# ML estimates (not first-principles results)

| Formula | Functional | Remark | V_t shift [V] |
|---|---|---|---|
| SiO2/HfO2 (amorphous, oxide dipole layer with In/Nb = 50/50, In + Nb dose: 10.9×10¹⁴ atoms/cm²) | ML-DFT-r2SCAN | a learned potential made the glass; this method failed a lab check; the HfO2 is largely crystalline | -0.14 |
| a-SiO2/a-HfO2 heterostructure with a ternary oxide interlayer of 75 cation% Y and 25 cation% Te | ML-DFT-r2SCAN | a learned potential made the glass; this method failed a lab check; the HfO2 is largely crystalline | -0.43 |
| amorphous SiO2/HfO2 with an oxide layer of 75% P and 25% Lu | ML-DFT-r2SCAN | a learned potential made the glass; this method failed a lab check; the HfO2 is largely crystalline | -0.38 |
| a-SiO2/a-HfO2 heterostructure with a ternary oxide interlayer of 50 cation% Ce and 50 cation% Sr | ML-DFT-r2SCAN | a learned potential made the glass; this method failed a lab check; the HfO2 is largely crystalline | -0.73 |
| a-SiO2/a-HfO2 heterostructure with a ternary oxide interlayer of 75 cation% V and 25 cation% U | ML-DFT-r2SCAN | a learned potential made the glass; this method failed a lab check; the HfO2 is largely crystalline | -0.24 |
| CsO_x-inserted amorphous SiO2/HfO2 | ML-DFT-r2SCAN | a learned potential made the glass; this method failed a lab check; the HfO2 is largely crystalline | -2.19 |
| a-SiO2/a-HfO2 heterostructure with a ternary oxide interlayer of 75 cation% Cs and 25 cation% Na | ML-DFT-r2SCAN | a learned potential made the glass; this method failed a lab check; the HfO2 is largely crystalline | -2.17 |
| a-SiO2/a-HfO2 heterostructure with a ternary oxide interlayer of 50 cation% Ga and 50 cation% Pa | ML-DFT-r2SCAN | a learned potential made the glass; this method failed a lab check; the HfO2 is largely crystalline | -0.03 |